Approximate values from a learned model:

compound, symmetry, system, theory, remark, transition level above valence band (+1/0) [eV]
CaAl2O4 (calcium monoaluminate), No. 11, F atom occupying an O lattice site (FO), ML-HSE06, further charges may be stable, 6.24
WGeSe4, No. 35, interstitial H (H(i)), ML-HSE06, further charges may be stable, 0.90
GeS2 (germanium disulphide), No. 122, Rh atom occupying a Ge lattice site (RhGe), ML-r2SCAN with HSE06 band edges, further charges may be stable, 0.94
calcium magnesium oxide (Ca2MgO3), No. 164, Cl atom occupying an O lattice site (ClO), ML-HSE06, further charges may be stable, 5.70
AgMg2InTe4, I-42m, Sm on Ag's site, ML-r2SCAN+rVV10 with HSE06 band edges, further charges may be stable; 4f levels left out, 1.76
La3TaO7, C2221, interstitial Ta, ML-r2SCAN with HSE06 band edges, further charges may be stable, 4.05
Cu2BeSiSe4, No. 121, O atom occupying a Si lattice site (OSi), ML-r2SCAN with HSE06 band edges, further charges may be stable, 0.22
Sr2(NO3)(OH)3, No. 189, Y atom occupying a Sr lattice site (YSr), ML-HSE06, further charges may be stable, 3.91
copper iron gallium telluride (CuFe2GaTe4), No. 121, vacant Te site (VTe), ML-HSE06, further charges may be stable, 0.37
NbS3 (niobium trisulphide), No. 2, Sn atom occupying a S lattice site (SnS), ML-r2SCAN+rVV10 with HSE06 band edges, further charges may be stable, 0.53
GaNb2F11, Ibam, Nb vacancy, ML-DD-RSH-CAM, further charges may be stable, 1.66
Zr3BN5, No. 143, interstitial H (H(i)), ML-HSE06, further charges may be stable, 1.98
MgSiP2 (magnesium silicon diphosphide), No. 122, Al atom occupying a Mg lattice site (AlMg), ML-r2SCAN with HSE06 band edges, further charges may be stable, 1.95
MgZr4(PO4)6, No. 7, O interstitial (O(i)), ML-r2SCAN with HSE06 band edges, further charges may be stable, 1.52
Gd2US5, P-4n2, F on Gd's site, ML-HSE06, further charges may be stable, 0.32
ordered Mg0.25Cd0.75S, No. 215, Cd interstitial (Cd(i)), ML-HSE06, further charges may be stable, 2.54
CaIn2O4 (calcium indium oxide), No. 11, vacant O site (VO), ML-HSE06, further charges may be stable, 2.80
BeZnSn2As4, I-4, As vacancy, ML-HSE06, further charges may be stable, 0.21
barium aluminum oxide (BaAl4O7), No. 31, Si atom occupying an Al lattice site (SiAl), ML-r2SCAN with HSE06 band edges, further charges may be stable, 5.82
Nd6Si4S17, No. 2, vacant S site (VS), ML-HSE06, further charges may be stable; 4f levels left out, 1.80
Cd5OS4, I-4m2, As on S's site, ML-HSE06, further charges may be stable, 0.79
ZnSnO3 (zinc tin trioxide), No. 148, Cl atom occupying an O lattice site (ClO), ML-r2SCAN with HSE06 band edges, further charges may be stable, 3.34
lithium barium arsenide (LiBaAs), No. 187, Fe atom occupying a Li lattice site (FeLi), ML-HSE06, further charges may be stable, 0.90
CaGa2(SeO3)4, P-1, Se on Ga's site, ML-r2SCAN with HSE06 band edges, further charges may be stable, 3.00
Sr7GeN6, No. 60, Sb atom occupying a Ge lattice site (SbGe), ML-r2SCAN with HSE06 band edges, further charges may be stable, 2.18
tilasite (CaMg(AsO4)F), -, vacant As site (VAs), ML-HSE06, further charges may be stable, 3.11
Ca4Bi2O, I4mm, O on Bi's site, ML-r2SCAN+rVV10 with HSE06 band edges, further charges may be stable, 1.06
iron indium oxide (FeInO3), No. 148, vacant O site (VO), ML-DD-RSH-CAM, further charges may be stable, 3.05
Be3SiS, No. 62, vacant S site (VS), ML-HSE06, further charges may be stable, 0.55
K3Ga2(PO4)3, No. 33, interstitial H (H(i)), ML-HSE06, further charges may be stable, 4.35
CaZrGeO5, No. 2, Nb atom occupying a Zr lattice site (NbZr), ML-r2SCAN with HSE06 band edges, further charges may be stable, 3.95
Zr3SiO8, No. 121, Cl atom occupying an O lattice site (ClO), ML-r2SCAN with HSE06 band edges, further charges may be stable, 5.01